Surrogate-model predictions

{"compound": "I4/mmm MoSi2(001) on Pm-3m KZnF3(100)", "method": "surrogate r²SCAN+rVV10", "remark": "this method failed a lab check: work of separation", "W_sep [J m-2]": 1.06}